A fitted model's guesses for possibly hypothetical materials:

ML-r²SCAN+rVV10 with HSE06 band edges gives P63/mmc Be(0001) on Fm-3m Li2Te(111) (remark: this method failed a lab check) an n-SBH of 2.69 eV.
ML-r²SCAN gives monoclinic LaLiBe2H8 in C2/m a hole effective mass of 1.16 mₑ.
ML-r²SCAN gives the (11-20) facet of hexagonal AlIr3 in P6_3/mmc a surface energy σ of 2.24 J/m2.
ML-r²SCAN predicts that rhombohedral Cs3AlF6 in R-3 has a conduction-band effective mass of 0.45 mₑ.
ML-HSE06 + SOC predicts that a GaAs0.875Sb0.125/InP heterostructure, coherently strained to (001)-oriented InP (remark: this method failed a lab check) has a barrier height for electrons going from GaAs0.875Sb0.125 to InP of 0.13 eV.
ML-r²SCAN+rVV10 predicts that a neutral vacant Cd site in cubic CdS in F-43m (at the Cd-rich extreme) has an energy of formation of 4.44 eV.
ML-r²SCAN+rVV10 with HSE06 band edges predicts that R-3m Ba3As2O8(0001) on F-43m GaAs(111)A, fit 3 has a barrier height for holes going from Ba3As2O8 to GaAs of -3.92 eV.
ML-r²SCAN+rVV10 gives fcc Cu (111) grown on cubic ZrMo2 (111) (remark: this method failed a lab check) a work of interfacial separation of 3.97 J/m2.
ML-HSE06 predicts that the (001) surface of Sc2S3 in C2/m (from the bulk band edges) has a valence band maximum below the vacuum level of 5.89 eV.
ML-r²SCAN+rVV10 gives NiAl (110)/O-terminated delafossite-type PtCoO2 (01−11) (remark: this method failed a lab check) a work of separation (WoS) of 2.58 J/m2.
ML-r²SCAN predicts that a-Al0.64Zr0.16Hf0.16Si0.04Ox (remark: a learned potential made the glass) has a static relative permittivity of 12.3.
ML-HSE06 + SOC gives InAs0.5Sb0.5/Al0.1875Ga0.8125Sb on AlAs0.1875Sb0.8125(001) (remark: this method failed a lab check) a barrier height for holes going from InAs0.5Sb0.5 to Al0.1875Ga0.8125Sb of -0.02 eV.